Machine-learning estimates, not calculations

We ran ML-predicted r2SCAN+rVV10 on I4/mmm Pa(110) on I4/mmm Pr2O2Te(103) (remark: this method failed a lab check: work of separation) and found that its work of interfacial separation is 2.22 J/m^2.
We ran ML-predicted r2SCAN+rVV10 on cubic Cs<sub>2</sub>GeF<sub>6</sub>(110) on tetragonal InGaSb<sub>2</sub>(100) [zincblende (110)] and found that its work of interfacial separation is 0.3 J/m^2.
When a film of Os(0001) on GaN(11−20) (wurtzite structure) is calculated with ML-predicted r2SCAN+rVV10 (remark: this method failed its lab check), the work of separation (WoS) is 2.56 J/m^2.
We ran ML-predicted r2SCAN+rVV10 on Fd-3m Ti2C(111) on P4/mbm V3B2(110) and found that its work of interfacial separation is 5.68 J/m^2.
We ran ML-predicted r2SCAN+rVV10 on hexagonal Hf(0001) on cubic NaCl(110) (remark: this method failed a lab check: work of separation) and found that its work of interfacial separation is 0.77 J/m^2.
When orthorhombic CaTiO<sub>3</sub>(010) on orthorhombic Bi<sub>2</sub>SiO<sub>5</sub>(110) is calculated with ML-predicted r2SCAN+rVV10, the work of interfacial separation is 1.24 J/m^2.
When hexagonal Ti<sub>2</sub>GaC(0001) on hexagonal AlN(0001)B is calculated with ML-predicted r2SCAN+rVV10 (remark: this method failed a lab check: work of separation), the work of interfacial separation is 4.83 J/m^2.
We ran ML-predicted r2SCAN+rVV10 on trigonal CaZn<sub>2</sub>As<sub>2</sub>(0001) on tetragonal ZrO<sub>2</sub>(101) and found that its work of interfacial separation is 0.77 J/m^2.
When orthorhombic Pd<sub>2</sub>B(110) on rhombohedral AlF<sub>3</sub>(10-14) is calculated with ML-predicted r2SCAN+rVV10 (remark: this method failed a lab check: work of separation), the work of interfacial separation is 0.5 J/m^2.
We ran ML-predicted r2SCAN+rVV10 on a film of Pd(001) on ZrO<sub>2</sub>(111) (baddeleyite structure) (remark: this method failed a lab check: a work of adhesion's change between two substrates) and found that its work of separation (WoS) is 1.27 J/m^2.
We ran ML-predicted r2SCAN+rVV10 on tetragonal Ba<sub>2</sub>ZrO<sub>4</sub>(110) on wurtzite-derived Zn<sub>2</sub>PN<sub>3</sub>(100) and found that its work of interfacial separation is 0.95 J/m^2.
When P4/mmm TiAl(110) on P213 CoSi(100) is calculated with ML-predicted r2SCAN+rVV10, the work of interfacial separation is 3.41 J/m^2.